# Learned estimates of DFT results

At the ML-r²SCAN+rVV10 level, amorphous Ge10In79Te11 (remark: a learned potential made the glass) shows a tensile modulus of 39 GPa.